# Values estimated by a neural network

hexagonal CuAlO2(10-10)/cubic C(100) interface / ML-r2SCAN+rVV10 (remark: this method failed a lab check) / work of interfacial separation 1.8 J m-2
cubic Ca(111)/cubic LaPd3(111) interface / ML-r2SCAN+rVV10 (remark: this method failed a lab check) / work of interfacial separation 2.0 J m-2
tetragonal PbTiO3(100)/δ-NbN(100) interface / ML-r2SCAN+rVV10 (remark: this method failed a lab check) / work of interfacial separation 2.0 J m-2
Pm-3m NiAl(111) on F-43m BAs(111)B / ML-r2SCAN+rVV10 (remark: this method failed a lab check) / work of interfacial separation 2.9 J m-2
CaFe2O4-type SrY2O4(100)/bcc Mo(100) interface, fit 4 / ML-r2SCAN+rVV10 (remark: this method failed a lab check) / work of interfacial separation 1.5 J m-2
cubic CrN(100)/hexagonal AlN(11-20) interface / ML-r2SCAN+rVV10 (remark: this method failed a lab check) / work of interfacial separation 2.9 J m-2
trigonal ZrS2(0001)/monoclinic ScAl3N4(010) [wurtzite (11-20)] interface / ML-r2SCAN+rVV10 (remark: this method failed a lab check) / work of interfacial separation 0.5 J m-2
η′-Cu6Sn5(001)/tetragonal CsN3(110) interface / ML-r2SCAN+rVV10 (remark: this method failed a lab check) / work of interfacial separation 0.3 J m-2
orthorhombic LaYO3(001)/pyrochlore Ca2Nb2O7(110) interface / ML-r2SCAN+rVV10 (remark: this method failed a lab check) / work of interfacial separation 1.2 J m-2
cubic Na2Se(110)/trigonal MgAl2C2(10-11) interface / ML-r2SCAN+rVV10 (remark: this method failed a lab check) / work of interfacial separation 0.5 J m-2
hexagonal YCuO2(11-20)/α-MoGe2(100) interface / ML-r2SCAN+rVV10 (remark: this method failed a lab check) / work of interfacial separation 1.5 J m-2
orthorhombic Co2Si(001)/zircon-type NbBO4(110) interface / ML-r2SCAN+rVV10 (remark: this method failed a lab check) / work of interfacial separation 1.5 J m-2
Pm-3m Cu3Au(111) on P4/mmm FePd(101) / ML-r2SCAN+rVV10 (remark: this method failed a lab check) / work of interfacial separation 3.5 J m-2
cubic LiCl(100)/cubic ZrO2(110) interface, fit 3 / ML-r2SCAN+rVV10 (remark: this method failed a lab check) / work of interfacial separation 0.8 J m-2
R-3c Al2O3(0001) on P21/c LaVO4(001) / ML-r2SCAN+rVV10 (remark: this method failed a lab check) / work of interfacial separation 1.4 J m-2
cubic LaSn3(110)/PbFCl-type LaSF(001) interface / ML-r2SCAN+rVV10 (remark: this method failed a lab check) / work of interfacial separation 0.8 J m-2